# Estimates from a network trained on simulations for materials that may not exist (not first-principles results)

compound  space group  theory  maximum plasma frequency [eV]
Ni3Ag4Cu2  C2/m  ML-r²SCAN  5.53
Ni3 Pt7  P-3m1  ML-r²SCAN  6.62
BiHf5  Cc  ML-r2SCAN+rVV10  2.60
NbP2  Pnma  ML-r²SCAN  3.11
Ag1 Co2 Sb4 Sn1  P-4m2  ML-r2SCAN+rVV10  3.87
Ag1 K2 Nb2 Te8 Tl1 U1  P-1  ML-r²SCAN  1.36
Al1 Au4 Sc5  P4/mmm  ML-r²SCAN  4.82
Au1 Co1 Sc1  Imm2  ML-r²SCAN  3.01